iron(110)/Fe2P-structured palladium silicide (11−21) interface by ML-r²SCAN+rVV10 (remark: this method failed a lab check) => ideal work of separation (W_sep) 3.8 J/m²
palladium(111)/anti-rutile-structured dititanium nitride (111) interface by ML-r²SCAN+rVV10 (remark: this method failed a lab check) => ideal work of separation (W_sep) 4.0 J/m²
nickel(001)/trigonal boria-structured boron oxide (01−11) interface by ML-r²SCAN+rVV10 (remark: this method failed a lab check) => ideal work of separation (W_sep) 0.6 J/m²
CuZn(110) on ZrO2(001) (tetragonal zirconia structure) by ML-r²SCAN+rVV10 (remark: this method failed a lab check) => ideal work of separation (W_sep) 0.8 J/m²
Y(0001) on TaN-ended Ta2N(10−11) (ε-Fe2N structure) by ML-r²SCAN+rVV10 (remark: this method failed a lab check) => ideal work of separation (W_sep) 3.1 J/m²
scandium(0001)/sinoite-structured disilicon dinitride oxide (110) interface by ML-r²SCAN+rVV10 (remark: this method failed a lab check) => ideal work of separation (W_sep) 3.0 J/m²
K(110) on Nb2C(01−12) (anti-CdI2 structure) by ML-r²SCAN+rVV10 (remark: this method failed a lab check) => ideal work of separation (W_sep) 0.9 J/m²
silver(111)/wurtzite-structured aluminum nitride (10−10) interface by ML-r²SCAN+rVV10 (remark: this method failed a lab check) => ideal work of separation (W_sep) 1.5 J/m²
tungsten(110)/β-NaFeO2-structured lithium gallate (010) interface by ML-r²SCAN+rVV10 (remark: this method failed a lab check) => ideal work of separation (W_sep) 2.2 J/m²
Al(001) on Mo-ended Mo3Si(110) (A15 structure) by ML-r²SCAN+rVV10 (remark: this method failed a lab check) => ideal work of separation (W_sep) 4.0 J/m²
niobium(110)/B-terminated CuAl2-structured dimolybdenum boride (001) interface by ML-r²SCAN+rVV10 (remark: this method failed a lab check) => ideal work of separation (W_sep) 5.2 J/m²
Ni(111) on YB6(111) (calcium hexaboride structure) by ML-r²SCAN+rVV10 (remark: this method failed a lab check) => ideal work of separation (W_sep) 3.0 J/m²